Values estimated by a neural network for real and hypothetical materials (not first-principles results).

When PbBi$_{6}$O$_{12}$ (P321, no. 150) is calculated with ML-r2SCAN, the modulus of rigidity (G) is 31.6 GPa. We ran ML-r2SCAN on Sc$_{9}$Ti$_{3}$Al$_{8}$Au$_{4}$ (P4/mmm, no. 123) and found that its modulus of rigidity (G) is 55 GPa. When BaCu(CO$_{3}$)$_{2}$ (P$\bar{1}$, no. 2) is calculated with ML-r2SCAN, the modulus of rigidity (G) is 22.7 GPa. We ran ML-r2SCAN on ZnGa$_{2}$Al$_{3}$ (P$\bar{1}$, no. 2) and found that its modulus of rigidity (G) is 20.6 GPa. We ran ML-r2SCAN on CoPdGaAl (F-43m) and found that its modulus of rigidity (G) is 69 GPa. We ran ML-r2SCAN on Y$_{2}$Ir (Pnma, no. 62) and found that its modulus of rigidity (G) is 22.7 GPa. When Ca8Zn2Zr3O16 (C2/m) is calculated with ML-r2SCAN, the modulus of rigidity (G) is 62 GPa. When Ga$_{19}$BiAs$_{20}$ (I$\bar{4}$, no. 82) is calculated with ML-r2SCAN+rVV10, the modulus of rigidity (G) is 41.0 GPa.